Compound  Symmetry  System  Theory  Remark  Result
orthorhombic B8 Br4 Cl2 H8 Zn1  Ccce, #68  -  ML-r2SCAN+rVV10  without LO-TO splitting  highest zone-center phonon 2792 cm⁻¹
cubic F12 K1 Na3 Zn4  Pm3̄m, #221  -  ML-r2SCAN meta-GGA  -  static dielectric constant 10.7
Cu2ZnGeSe2S2  Pmn21  interstitial H, in the growth that favours it most  ML-r2SCAN with HSE06 band edges  further charges may be stable  formation energy with Fermi level in mid gap 1.86 eV
gamma-SrRh₂As₂  -  As and Rh on each other's sites, charge: 0  ML-r2SCAN meta-GGA  -  energy to exchange two nearby atoms 2.57 eV
hexagonal Co1 Ge4 Ir1 Zr4  P6̄m2, #187  -  ML-r2SCAN meta-GGA  -  bulk modulus 154 GPa
trigonal Ag2 Cu1 Ru3  P3̄m1, #164  (0001)-oriented surface  ML-r2SCAN meta-GGA  -  surface energy 0.92 J/m²
triclinic C₉H₆EuAs₃S₇  P1̄, #2  -  ML-r2SCAN+rVV10  -  bulk modulus 17.4 GPa
a-Si-B-Ge-Li-O (cation ratio Si:B:Ge:Li = 48:28:13:11)  -  -  ML-r2SCAN with HSE06's shift  a learned potential made the glass; this method failed a lab check  predicted Tauc gap 6.22 eV
Fe2Te  P4/nmm  (001) surface  ML-RPBE  -  adsorption energy of O by RPBE 1.83 eV
amorphous germanium-arsenic-tellurium-sulfur (3 at.% Ge, 42 at.% As, 51 at.% Te and 4 at.% S)  -  -  ML-r2SCAN+D3  a learned potential made the glass  predicted gap without tail states 1.06 eV
rhombohedral Cd1 Ce3 Rb3 Se8  R3̄m, #166  -  ML-r2SCAN+rVV10  -  plasma frequency 0.33 eV
TbTe(100)/trigonal GeO₂(101̄0) contact  -  -  ML-r2SCAN+rVV10 with HSE06 band edges  this method failed a lab check; 4f levels left out  electron barrier 0.76 eV